Machine-learning estimates, not calculations

Crystal  Space group  Case  Theory  Remark  Result
β-Ga2O3  -  nearest-neighbour pair of one K atom in place of a host Ga atom and Sb at a site normally held by Ga  ML-predicted HSE06  shallow levels aren't counted  +1/0 level, VBM-referenced 0.97 eV
bixbyite In2O3  Ia-3  Cr at an interstitial site as a nearest neighbour of Mo on the In sublattice  ML-estimated HSE06  shallow levels aren't counted  location of ε(+3/+2) above the valence band edge 1.75 eV
bulk hexagonal BN  -  one F atom in place of a host N atom paired with the H_i defect at nearest-neighbour distance  surrogate HSE06  shallow levels aren't counted  position of the 0/-1 level above the VBM 4.95 eV
m-ZrO2  -  nearest-neighbor pair of a vacant zirconium site and a V_O vacancy  estimated HSE06  shallow levels aren't counted  (+2/+1) level measured from the valence band maximum 1.17 eV
rock-salt MgO  -  interstitial F next to interstitial K  ML-HSE06  shallow levels aren't counted  transition level above valence band (+2/+1) 0.24 eV
polar orthorhombic HfO2  -  C interstitial with Be at an interstitial site as its nearest neighbour  estimated HSE06  shallow levels aren't counted  -2/-4 thermodynamic level (from VBM) 5.71 eV
germanium  -  Pd substituting for Ge next to an extra, interstitial Na atom  surrogate HSE06  shallow levels aren't counted  +1/0 thermodynamic level (from VBM) 0.16 eV
SiGe, ordered as zinc blende (the real alloy is random)  -  Sc_Ge-Se_Si pair  estimated HSE06  shallow levels aren't counted  ε(0/-1) − E_V 1.02 eV